Neural-network predictions for possibly hypothetical materials (not calculations).

[ML-HSE06 hybrid DFT] C7H10N2 (P21/c): electronic permittivity = 2.8
[ML-r2SCAN meta-GGA] Cd2ZnSe2S (Cmc21): electronic permittivity by r2SCAN = 6.1
[ML-r2SCAN meta-GGA] HgAlSeBr (P3m1): electronic permittivity by r2SCAN = 5.0
[ML-r2SCAN meta-GGA] BeTiMnO5 (Pnma): electronic permittivity = 6.1
[ML-r2SCAN meta-GGA] MgCdHg2Te5 (P222_1): electronic permittivity = 10
[ML-r2SCAN meta-GGA] Ba5SrMg2Ge4O16 (P2): electronic permittivity by r2SCAN = 3.4
[ML-HSE06 hybrid DFT] ZnGaSbTe (Pmn21): electronic permittivity = 10
[ML-HSE06 hybrid DFT] Be2(BO3)F (R-3c): electronic permittivity = 2.2
[ML-HSE06 hybrid DFT] C3H2F3N (P2_12_12_1): electronic permittivity = 2.1
[ML-HSE06 hybrid DFT] La5AgS8 (I-4): electronic permittivity = 7.0
[ML-r2SCAN meta-GGA] ZnMnGeO4 (Pnma): electronic permittivity = 3.8
[ML-PBE0] H3PO2 (C2): electronic permittivity = 2.3